Formula; Space group; System; Theory; Remark; Ionization potential [eV]
ScCoBaS3(130); No. 63; from the bulk band edges; ML-r2SCAN meta-GGA; -; 3.58
NbLuO3(0001); No. 193; from the bulk band edges; ML-r2SCAN meta-GGA; -; 3.05
As2GeO5(110); No. 58; from the bulk band edges; ML-HSE06 hybrid DFT; -; 7.45
SnO2 (tin(IV) oxide); No. 14; (010) surface plane, from the bulk band edges; ML-HSE06 hybrid DFT; -; 8.92
KNdW2O8 (potassium neodymium double tungstate); No. 12; (100) surface plane, from the bulk band edges; ML-HSE06 hybrid DFT; 4f levels left out; 6.15
TlGaTe2; I4/mcm; (110) surface, from the bulk band edges; ML-HSE06 hybrid DFT; -; 4.42
Cd2HgTl3F9(0001); No. 164; from the bulk band edges; ML-r2SCAN meta-GGA; -; 6.71
PbHfSe3; Pnma; (001) surface, from the bulk band edges; ML-HSE06 hybrid DFT; -; 5.56
SmSF; P4/nmm; (101) surface, from the bulk band edges; ML-HSE06 hybrid DFT; 4f levels left out; 6.75
Na2MnZr2Te6; C2/m; (31-2) surface, from the bulk band edges; ML-r2SCAN+rVV10; -; 4.82
SrSe3(100); No. 113; from the bulk band edges; ML-r2SCAN+rVV10; -; 5.87
Bi2MnTe4 (manganese bismuth telluride); No. 12; (10-1) surface plane, from the bulk band edges; ML-r2SCAN+rVV10; -; 4.79
BeLuCsTe3(130); No. 63; from the bulk band edges; ML-r2SCAN+rVV10; -; 4.49
Pt3Hf3Se8S4(11-1); No. 1; from the bulk band edges; ML-r2SCAN+rVV10; -; 5.82
Sn3MnO5(132); No. 63; from the bulk band edges; ML-HSE06 hybrid DFT; -; 5.04
Bi2GeTe4(10-110); No. 166; from the bulk band edges; ML-r2SCAN+rVV10; -; 4.84
Th2ScPN2S(11-20); No. 160; from the bulk band edges; ML-HSE06 hybrid DFT; -; 4.00
Ca2BaS3(0001); No. 164; from the bulk band edges; ML-HSE06 hybrid DFT; -; 3.08
K3CO3F(0001); No. 167; from the bulk band edges; ML-r2SCAN meta-GGA; -; 4.45
Ag3GdSe3(21-31); No. 148; from the bulk band edges; ML-r2SCAN+rVV10; -; 5.36
GaAs; P63mc; (10-10) surface, from the bulk band edges; ML-HSE06 hybrid DFT; -; 5.18
Rh2AlBr9(001); No. 4; from the bulk band edges; ML-HSE06 hybrid DFT; -; 7.59
Zr3W2N8; Cmce; (150) surface, from the bulk band edges; ML-r2SCAN meta-GGA; -; 5.91
Bi2OS2; Pnma; (201) surface, from the bulk band edges; ML-HSE06 hybrid DFT; -; 5.70
Sr3RhC3N3(10-10); No. 176; from the bulk band edges; ML-r2SCAN meta-GGA; -; 2.34
BiCl3 (bismuth(III) chloride); No. 167; (01-12) surface plane, from the bulk band edges; ML-HSE06 hybrid DFT; -; 7.71
TiNi3O5(111); No. 14; from the bulk band edges; ML-HSE06 hybrid DFT; -; 6.61
UNaO2F2(001); No. 14; from the bulk band edges; ML-HSE06 hybrid DFT; -; 5.98
Ag2HPO4 (disilver hydrogen phosphate); No. 151; (2-1-13) surface plane, from the bulk band edges; ML-HSE06 hybrid DFT; -; 6.95
PtRb6Ge2O2S6(10-2); No. 2; from the bulk band edges; ML-HSE06 hybrid DFT; -; 4.24
V2Y2O7(112); No. 2; from the bulk band edges; ML-r2SCAN+U; -; 4.76